Mg2LaVO6 in I4/m, 300 K | ML-r2SCAN | lattice thermal conductivity κl in the c direction 2.77 W/(m K)
ZrNiO3 in P-1, 300 K | ML-r2SCAN+U | lattice thermal conductivity κl in the c direction 7.5 W/(m K)
lithium orthomolybdate in C2/c, 300 K | ML-r2SCAN | lattice thermal conductivity κl in the c direction 4.3 W/(m K)
Gd3TiCoS7 in P1, 300 K | ML-r2SCAN | lattice thermal conductivity κl in the c direction 1.61 W/(m K)
Rb3BiSi2O7 in P63/mcm, 300 K | ML-r2SCAN | lattice thermal conductivity κl in the c direction 1.28 W/(m K)
SrLaAgTe2Se in Cmcm, 300 K | ML-r2SCAN+rVV10 | lattice thermal conductivity κl in the c direction 1.25 W/(m K)
BaInTaO5 in C2/c, 300 K | ML-r2SCAN | lattice thermal conductivity κl in the c direction 2.95 W/(m K)
Y4In4Ga7BO24 in P21, 300 K | ML-r2SCAN | lattice thermal conductivity κl in the c direction 2.18 W/(m K)